Calculated results with some random noise added

At the approximate HSE06 level, a complex of In substituting for Hf and a Ta_Hf substitution in monoclinic HfO2 shows a ε(+1/0) − E_V of -0.14 eV.
According to approximate HSE06, arsenic at a silicon site paired with a vacancy on the oxygen site in α-quartz SiO2 (remark: the host may rearrange around As_Si–v_O(+1)) has a +1/0 level relative to the VBM of 4.67 eV.
At the approximate HSE06 level, the Al_C-O_C complex in diamond shows a pair binding energy (Al_C(-1) + O_C(-1) → Al_C–O_C(-2)) of 2.77 eV.
According to approximate HSE06, B on Si's site next to O on C's site in 4H-SiC has a binding energy of the complex formed via B_Si(-1) + O_C(+1) → B_Si–O_C(0) of 1.95 eV.
According to approximate r2SCAN, Mn on interstitial sites [+3] in TiO2 (rutile, unpaired electrons: 4) has a migration enthalpy (along [0 0 1]) of 0.82 eV.
According to approximate r2SCAN, Y(B) diffusing via V(B) with charge -3 in zinc-blende BAs (remark: In r2SCAN the search met a form with two or more host atoms on other elements' sites, 1.8 eV under the path's top) has a migration enthalpy (in all three dimensions) of 3.04 eV.
At the approximate HSE06 level, a vacant Si site next to Sn at a site normally held by Si in silicon shows a ε(0/-1) measured down from the conduction band edge of 0.43 eV.
According to approximate HSE06, the Nb_Zr-Sr_Zr complex in baddeleyite (ZrO2) has a complex binding energy for total charge -3 of -0.46 eV.
According to approximate HSE06, an interstitial H atom immediately neighbouring the Si_Hf substitutional defect in HfSiO4 [I41/amd] (remark: some electrons of Si_Hf–H_i(-3) may be the host's own) has a -1/-3 charge-state transition energy above the VBM of 6.46 eV.
According to approximate r2SCAN, Zn on interstitial sites carrying total charge 0 in bixbyite Sc2O3 has a migration barrier (in all three dimensions) of 0.86 eV.
At the approximate HSE06 level, H at an interstitial site and one N atom in an interstitial position side by side in wurtzite AlN (remark: H_i–N_i(-4) may not be converged) shows a ε(-2/-4) − E_V of 6.08 eV.
According to approximate r2SCAN, C migration by the interstitial mechanism in Mo [Im-3m] (bcc) has a migration energy (in all three dimensions) of 0.82 eV.